According to ML-DFT-r2SCAN, Co<sub>18</sub>GeSb<sub>2</sub>H<sub>15</sub>O<sub>42</sub> in P-1, No. 2 has a m<sub>h</sub> of 11.2 m_0.

According to ML-DFT-r2SCAN, Ca3PbS4 in R-3m has a m<sub>h</sub> of 0.68 m_0.

According to ML-DFT-r2SCAN, PdBi<sub>2</sub>Ag<sub>2</sub>O<sub>6</sub> in C2/m, No. 12 has a m<sub>h</sub> of 1.66 m_0.

At the ML-DFT-r2SCAN level, Ca5Zr2Hg2Te2S10 in P21/c shows a m<sub>h</sub> of 1.02 m_0.

At the ML-r2SCAN+rVV10 level, Zn<sub>4</sub>AsPI<sub>2</sub> in I-4, No. 82 shows a m<sub>h</sub> of 0.62 m_0.

According to ML-r2SCAN+U, Ba3Ti3O8 in P-1 has a m<sub>h</sub> of 2.30 m_0.

At the ML-r2SCAN+rVV10 level, AgMoAsS in R3m, No. 160 shows a m<sub>h</sub> of 0.75 m_0.

According to ML-r2SCAN+rVV10, La<sub>4</sub>PoS<sub>3</sub>Br<sub>4</sub> in P2<sub>1</sub>, No. 4 has a m<sub>h</sub> of 1.57 m_0.

According to ML-DFT-r2SCAN, WMg<sub>2</sub>SrO<sub>6</sub> in R3, No. 146 has a m<sub>h</sub> of 5.1 m_0.

At the ML-DFT-r2SCAN level, CaGd2Se2F4 in I4/mmm shows a m<sub>h</sub> of 0.63 m_0.

At the ML-r2SCAN+rVV10 level, HfLa<sub>2</sub>Na<sub>2</sub>Se<sub>6</sub> in C2/m, No. 12 shows a m<sub>h</sub> of 0.95 m_0.

At the ML-DFT-r2SCAN level, Al<sub>3</sub>NaO<sub>2</sub>F<sub>6</sub> in P-3m1, No. 164 shows a m<sub>h</sub> of 6.9 m_0.

At the ML-r2SCAN+rVV10 level, TlScS2 in R-3m shows a m<sub>h</sub> of 0.33 m_0.

According to ML-r2SCAN+rVV10, DyNaO<sub>2</sub> in R-3m, No. 166 has a m<sub>h</sub> of 2.45 m_0.

At the ML-r2SCAN+rVV10 level, In<sub>2</sub>Po<sub>5</sub> in Cc, No. 9 shows a m<sub>h</sub> of 0.47 m_0.

According to ML-r2SCAN+rVV10, InKSbH in R3m, No. 160 has a m<sub>h</sub> of 0.42 m_0.

At the ML-DFT-r2SCAN level, RbK(GaH4)2 in P3m1 shows a m<sub>h</sub> of 3.3 m_0.

According to ML-DFT-r2SCAN, Si2AsS2N in Cm has a m<sub>h</sub> of 0.79 m_0.

According to ML-r2SCAN+rVV10, GaAgP<sub>2</sub>Se<sub>6</sub> in C2, No. 5 has a m<sub>h</sub> of 0.85 m_0.

At the ML-r2SCAN+rVV10 level, C<sub>8</sub>H<sub>9</sub>BrO<sub>2</sub> in Pnma, No. 62 shows a m<sub>h</sub> of 6.4 m_0.

According to ML-r2SCAN+rVV10, Be<sub>3</sub>Ca<sub>7</sub>Si<sub>6</sub>Se<sub>3</sub>S<sub>19</sub> in Cc, No. 9 has a m<sub>h</sub> of 4.4 m_0.

At the ML-DFT-r2SCAN level, LuIn3MoPb2O11 in P-1 shows a m<sub>h</sub> of 2.43 m_0.

According to ML-r2SCAN+rVV10, CaMgBr<sub>4</sub> in P2/m, No. 10 has a m<sub>h</sub> of 1.60 m_0.

According to ML-r2SCAN+rVV10, CaSr<sub>7</sub>K<sub>8</sub>Cl<sub>24</sub> in P-4, No. 81 has a m<sub>h</sub> of 8.7 m_0.